Learned estimates of DFT results for possibly hypothetical materials (not calculations).

[ML-r2SCAN+rVV10] orthorhombic SrMgSnAs2 (No. 36): predicted least direct gap = 1.3 eV
[ML-HSE06] monoclinic TlSCl (No. 14): predicted least direct gap = 2.9 eV
[ML-HSE06] hexagonal Ca3(BO3)As (No. 194): predicted least direct gap = 3.3 eV
[ML-r2SCAN] Cu3NpPu2Se6 (C2/m): predicted least direct gap = 0.5 eV
[ML-r2SCAN] Rb2KInO3 (Cmme): predicted least direct gap = 2.4 eV
[ML-HSE06] monoclinic IrOsSbTeSeS (No. 7): predicted least direct gap = 1.4 eV
[ML-HSE06] rhombohedral Fr2NaYbBr6 (No. 155): predicted least direct gap = 2.5 eV
[ML-HSE06] rhombohedral Bi2MgMnS6 (No. 146): predicted least direct gap = 1.1 eV
[ML-r2SCAN+rVV10] orthorhombic Rb2Pd3S4 (No. 69): predicted least direct gap = 1.5 eV
[ML-HSE06] orthorhombic CaZn2Sb2 (No. 62): predicted least direct gap = 0.4 eV
[ML-r2SCAN+rVV10] CaSb2O6 (P-31m): predicted least direct gap = 3.9 eV
[ML-HSE06] NaPtPaS3 (Cmcm): predicted least direct gap = 1.6 eV
[ML-r2SCAN+rVV10] tetragonal Rb2In3 (No. 139): predicted least direct gap = 0.4 eV
[ML-r2SCAN+U] Mg2AlGa3O8 (P-1): predicted least direct gap = 3.9 eV
[ML-r2SCAN+rVV10] C10F10O4 (Pmn21): predicted least direct gap = 3.3 eV
[ML-HSE06] Lu2O2(O2) (P42): predicted least direct gap = 5.9 eV
[ML-HSE06] Sr2Ag3VO6 (C2/m): predicted least direct gap = 2.4 eV
[ML-HSE06+D3] orthorhombic Rb2Se3 (No. 36): predicted least direct gap = 1.7 eV
[ML-r2SCAN+U] trigonal CsNpVCl6 (No. 163): predicted least direct gap = 2.0 eV
[ML-r2SCAN] Na2BaThF8 (C2): predicted least direct gap = 7.5 eV
[ML-HSE06] monoclinic Ga2Te3 (No. 9): predicted least direct gap = 1.5 eV
[ML-r2SCAN+rVV10] triclinic C15H15F3N4O2 (No. 2): predicted least direct gap = 3.0 eV
[ML-r2SCAN] monoclinic NaAgNpS3 (No. 11): predicted least direct gap = 0.9 eV
[ML-HSE06] Li3LaTi2Ta2O12 (Pn-3): predicted least direct gap = 4.0 eV